Task: estimate the ML-DFT (r2SCAN) result for orthorhombic LaV(101) (space group Cmcm).
Answer: surface energy per unit area 0.9 J/m^2

Q: What does ML-r2SCAN+rVV10 give for monoclinic KSi$_3$P$_2$ (space group C2/m)?
A: The incompressibility is 49 GPa.

Task: estimate the ML-r2SCAN with HSE06 band edges result for the Ge(100)/AuAl$_2$ interface (remark: this method failed a lab check).
Answer: φ$_{Bn}$ 0.7 eV

Task: estimate the ML-HSE06+SOC result for In0.625Ga0.375P0.4375Sb0.5625/In0.125Al0.6875Ga0.1875Sb on GaSb(001) (remark: this method failed a lab check).
Answer: VBO (In$_{0.625}$Ga$_{0.375}$P$_{0.4375}$Sb$_{0.5625}$ relative to In$_{0.125}$Al$_{0.6875}$Ga$_{0.1875}$Sb) -0.1 eV

Q: What does ML-r2SCANh give for rhombohedral GeSnSe$_3$ (space group R$\bar{3}$) (remark: without LO-TO splitting)?
A: The ω$_{max}$(Γ) is 302 cm-1.

Task: estimate the ML-DFT (r2SCAN) result for monoclinic Sr$_3$Mg$_4$Sn$_9$S$_{16}$ (space group P2$_1$/c).
Answer: electron band mass 0.4 m_e

Task: estimate the ML-DFT (r2SCAN) result for tetragonal Ca$_2$LaY (space group P4mm).
Answer: ħω_p 1.7 eV

Q: What does ML-r2SCAN+U+rVV10 give for trigonal CoThCl$_6$ (space group P$\bar{3}$1c)?
A: The hole effective mass m$_p$* is 10 m_e.

Q: What does ML-DFT (r2SCAN) give for a neutral Pd vacancy in rhombohedral Pd$_3$AuSi$_6$ (space group R$\bar{3}$m) (under palladium-rich conditions)?
A: The defect formation enthalpy ΔH$_f$ is 2.3 eV.

Q: What does ML-DFT (r2SCAN) give for orthorhombic La$_2$ZnPt (space group Imm2)?
A: The ΔH$_f$ is -0.7 eV atom⁻¹.

Task: estimate the ML-DFT (r2SCAN) result for amorphous aluminum silicon yttrium oxynitride (Si/(Al+Si+Y) = 0.35, Y/(Al+Si+Y) = 0.18, N/(N+O) = 0.05) (remark: a learned potential made the glass).
Answer: estimated E$_g$ (with band tails) 4.0 eV

Q: What does ML-r2SCAN+rVV10, without spin-orbit coupling, over all directions give for orthorhombic Sc$_4$Zn$_4$Cu$_3$Te$_9$AuSe$_3$ (space group Cmcm)?
A: The electron band mass is 0.7 m_e.

Task: estimate the ML-hybrid DFT (HSE06) result for VO2 (space group C2/m).
Answer: ion-clamped dielectric constant 5.9

Q: What does ML-DFT (r2SCAN) give for Ba6Rh2Au (space group C2/m)?
A: The estimated band-gap energy is 0.0 eV.

Q: What does ML-DFT (r2SCAN) give for a-Si$_{0.69}$Ti$_{0.17}$Y$_{0.14}$O$_{0.828}$N$_{0.734}$ (remark: a learned potential made the glass)?
A: The zero-frequency dielectric constant is 11.

Q: What does ML-r2SCAN+U give for monoclinic GdCO$_3$ (space group Cc)?
A: The estimated band-gap energy is 4.1 eV.

Q: What does ML-DFT (r2SCAN) give for HfSiO$_4$ with a largely disordered Tc$_3$Zr overlayer, with 7 O/nm² at the interface (remark: a learned potential made the glass; this method failed a lab check)?
A: The gate electrode EWF is 4.7 eV.

Task: estimate the ML-DFT (r2SCAN) result for ZrO$_2$ with a largely disordered Au$_3$Y overlayer, with 4.5 O/nm² at the interface (remark: a learned potential made the glass).
Answer: work of adhesion W$_{ad}$ for rigid separation 4.0 J/m^2

Task: estimate the ML-r2SCAN+rVV10 result for amorphous B50Si40Al10 oxynitride with 17% N (remark: a learned potential made the glass).
Answer: mass density ρ$_m$ 2.1 g/cm3

Task: estimate the ML-DFT (r2SCAN) result for the ZnO(10$\bar{1}$0)/RhSn$_2$ interface.
Answer: interfacial energy σ 1.1 J/m^2

Q: What does ML-r2SCAN+rVV10 give for amorphous 65.8SiO$_2$-28.9Nb$_2$O$_5$-5.4Ta$_2$O$_5$ (mol%) (remark: a learned potential made the glass)?
A: The mass density ρ$_m$ is 3.4 g/cm3.

Q: What does ML-DFT (r2SCAN) give for CaFe2S4 (space group Fddd)?
A: The ΔH$_f$ is -1.1 eV atom⁻¹.

Q: What does ML-hybrid DFT (HSE06) give for tetragonal CaCdBe$_2$F$_8$(211) (space group I$\bar{4}$) (from the bulk band edges)?
A: The ionization potential is 10.7 eV.

Task: estimate the ML-DFT (r2SCAN) result for orthorhombic MgZrVZn$_2$Au$_2$ (space group Imma).
Answer: ħω_p 2.6 eV

Task: estimate the ML-r2SCAN+rVV10 with HSE06 band edges result for a cubic KZnF$_3$(100)/tetragonal SnO$_2$(110) heterostructure.
Answer: VBO (KZnF$_3$ relative to SnO$_2$) -0.8 eV

Task: estimate the ML-DFT (r2SCAN) result for the Ga$_2$AsSb(110)/ScAu interface.
Answer: interfacial energy σ 0.0 J/m^2

Q: What does ML-r2SCAN+rVV10 give for a neutral Zr vacancy in rhombohedral SrZr$_4$Se$_8$ (space group R$\bar{3}$m) (under zirconium-rich conditions)?
A: The defect formation enthalpy ΔH$_f$ is 3.4 eV.

Q: What does ML-DFT (r2SCAN) give for a solid solution of lithium in copper at a temperature of 500 K?
A: The free energy of solute segregation to grain boundaries is -0.3 eV.

Q: What does ML-r2SCAN+rVV10 give for orthorhombic Ca(BF$_4$)Br (space group Pmn2$_1$)?
A: The shear modulus of elasticity is 15 GPa.

Task: estimate the ML-r2SCAN+rVV10 result for Pt at infinite dilution in hexagonal C (space group P6$_3$/mmc).
Answer: impurity solution energy relative to its pure element 5.9 eV

Task: estimate the ML-r2SCAN+U result for tetragonal MnFeVO$_6$ (space group P4$_2$nm).
Answer: electron band mass 2.1 m_e

Q: What does ML-DFT (r2SCAN) give for the a-SiO$_2$/a-HfO$_2$ heterostructure with a ternary oxide interlayer of 75 cation% Ce and 25 cation% Ga (remark: a learned potential made the glass; this method failed a lab check; the HfO2 is largely crystalline)?
A: The threshold voltage shift ΔV$_{th}$ is -0.41 V.